According to ML-r2SCAN+rVV10, Rh(111) on PtSi(111) (MnP structure) (remark: this method failed a lab check) has a work of separation of 3.92 J/m².
According to ML-r2SCAN+rVV10, β-YF3-type YF₃(010) covered by Ru(0001) (remark: this method failed a lab check) has a work of separation of 0.53 J/m².